Neural-network predictions for real and hypothetical materials.

We ran ML-DFT-PBEsol on Ta7Mo (space group Pmmm) and found that its magnetic moment is 0.000 μB/atom.
We ran ML-HSE06 + spin-orbit coupling on the interface of In0.1875Al0.125Ga0.6875As with MgSSe (Se content 87.5%), (110) orientation, at the in-plane lattice constant of MgS0.5Se0.5 and found that its predicted first layer's gap is 0.93 eV.